Output of a DFT surrogate for known or invented materials (not simulated directly):

We ran ML-r2SCAN+rVV10 on phosphorene monolayer on a Bi(01-12) electrode and found that its ideal work of separation (unrelaxed) is 0.40 J m⁻². We ran ML-HSE06 + SOC on the InAlAs (In content 75%)/InP heterojunction (substrate: GaSb(110)) (remark: this method failed a lab check) and found that its valence band offset (In<sub>0.75</sub>Al<sub>0.25</sub>As relative to InP) is 0.22 eV. When a neutral vanadium vacancy in vanadium(II) oxide in Pmmn, No. 59 (in the vanadium-rich limit) is calculated with ML-r2SCAN+U, the ΔE<sub>f</sub> is 0.89 eV. When LiMgAlH<sub>6</sub> in P1, No. 1 is calculated with ML-r2SCAN+rVV10, the E<sub>f</sub> is -0.25 eV/atom. We ran ML-r2SCAN+rVV10 on amorphous Zr86Y10As4 oxide (remark: a learned potential made the glass) and found that its modulus of elasticity in tension is 135 GPa. When OsIn<sub>31</sub>P<sub>32</sub> in P-43m, No. 215 is calculated with ML-r2SCAN meta-GGA, the E<sub>f</sub> is -0.34 eV/atom. We ran ML-r2SCAN+rVV10 on tetragonal SnO<sub>2</sub>(110)/rhombohedral Bi<sub>2</sub>Te<sub>3</sub>(0001) (remark: this method failed a lab check) and found that its work of separation is 0.38 J m⁻². We ran an ML model of the study of adsorption in HSE06+D4 (starting from r2SCAN+rVV10's structures) on the (011) face of LaRuZn<sub>2</sub> in Pnma, No. 62 and found that its ΔE<sub>ads</sub> of O (HSE06-D4) is -1.34 eV. We ran ML-r2SCAN meta-GGA on amorphous SiO2/HfO2 with an oxide layer of 75% Ce and 25% Nb (remark: a learned potential made the glass; this method failed a lab check; the HfO2 is largely crystalline) and found that its threshold voltage shift is -0.467 V. We ran ML-r2SCAN+U on Ba<sub>2</sub>Ti<sub>2</sub>O<sub>5</sub> in Imma, No. 74 and found that its estimated energy band gap is 0.00 eV. We ran ML-r2SCAN meta-GGA on Gd<sub>3</sub>Mg<sub>2</sub>Nb<sub>3</sub>O<sub>14</sub> in R-3m, No. 166 and found that its elastic shear modulus is 101 GPa. We ran ML-r2SCAN+rVV10 on C<sub>11</sub>H<sub>15</sub>Cl<sub>2</sub>NO<sub>2</sub> in P2<sub>1</sub>, No. 4 and found that its hole effective mass m<sub>h</sub>* is 11.4 mₑ.